Properties predicted by machine learning for known or invented materials (not first-principles results).

When Cu$_6$GeWS$_8$ (space group F-43m, No. 216) is calculated with ML-HSE06 with spin-orbit coupling where it matters, averaged at 300 K, over all directions, the HSE06 mean hole effective mass m$_h$* is 1.11 mₑ.

When the LaN(100) (Fm-3m)/Al$_2$Ge$_2$O$_7$(110) (C2/c) heterointerface is calculated with ML-r2SCAN+rVV10 with HSE06 band edges, the valence band offset ΔE$_v$ (positive if lower in the substrate) is 3.57 eV.

We ran ML-r2SCAN+rVV10 on Cu$_2$GeSiTe$_4$ (space group Fmm2, No. 42) and found that its estimated band gap E$_g$ is 0.00 eV.

When the neutral V$_{Tl}$ defect in thallium telluride Tl$_2$Te (space group P6$_3$/mmc, No. 194) (Tl-rich limit) is calculated with ML-r2SCAN+rVV10, the defect formation enthalpy ΔH$_f$ is 0.60 eV.

When the Li$_{Sr}$ defect in strontium calcium oxide Sr$_4$CaO$_5$ (space group I4/m, No. 87) (at the chemical potential limit most favorable to the defect) is calculated with ML-r2SCAN with HSE06 band edges (remark: further charges may be stable), the formation energy (E$_F$ = E$_g$/2) is 0.13 eV.

We ran ML-r2SCAN+U and HSE06 on NiBaP$_2$O$_7$ (space group P-42m, No. 111) and found that its static dielectric constant is 7.5.

When Er$_3$DyCl$_9$F$_3$ (space group Cm, No. 8) is calculated with ML-HSE06 hybrid DFT (remark: 4f levels left out), the estimated band gap E$_g$ is 6.16 eV.

We ran ML-r2SCAN+rVV10 with HSE06 band edges on the Li$_{Be}$ defect in HgCd$_2$Be$_2$MgTe$_6$ (space group Cm, No. 8) (at the chemical potential limit most favorable to the defect) (remark: further charges may be stable) and found that its formation energy (E$_F$ = E$_g$/2) is -0.14 eV.